# Output of a DFT surrogate for real and hypothetical materials (not first-principles results)

Calculations on TaNbFe2Sn2Ru63 (space group P4/mmm) with ML-r²SCAN yield a longitudinal speed of sound of 6.60 km s⁻¹.
With ML-r²SCAN, we obtain for Nd2O2Se (space group P-3m1) a longitudinal speed of sound of 5.21 km s⁻¹.
With ML-r²SCAN, we obtain for Y5Rh2Bi (space group I4/mcm) a longitudinal speed of sound of 3.62 km s⁻¹.
With ML-r²SCAN, we obtain for Ca6GaCo3Ge8 (space group Pmc21, #26) a longitudinal speed of sound of 4.91 km s⁻¹.